Surrogate-model predictions

ML-r2SCAN+rVV10 gives Cu2SnTe3(010)/HgIn(10-14) a work of separation of 0.7 J m⁻². ML-r2SCAN+rVV10 predicts that CaSe(100)/AlSb(110) has a work of separation of 0.5 J m⁻². ML-r2SCAN+rVV10 predicts that W2C(010)/KO(111) (remark: this method failed a lab check: work of separation) has a work of separation of 0.6 J m⁻². ML-r2SCAN+rVV10 predicts that ZrMo2(110)/Ag2BaSnSe4(001) (remark: this method failed a lab check: work of separation) has a work of separation of 2.6 J m⁻².